A fitted model's guesses for real and hypothetical materials (not first-principles results).

Calculations on amorphous SiO2/HfO2 with an oxide layer of 75% Sn and 25% Ta with ML-r²SCAN (remark: a learned potential made the glass; this method failed a lab check; the HfO2 is largely crystalline) yield a threshold shift of -0.092 V. Calculations on W3In on amorphous ZrO2 with 4.5 O/nm² between them with ML-r²SCAN (remark: a learned potential made the glass; this method failed a lab check) yield an effective work function of 4.35 eV. With ML-r²SCAN+rVV10 with HSE06 band edges, we obtain for monolayer BiOI on Pt(100) (remark: this method failed a lab check) an electron barrier of -0.25 eV. Calculations on CsKZn₈Sb₂Te₆O₃₂ (#2) with ML-HSE yield a predicted band gap of 3.07 eV.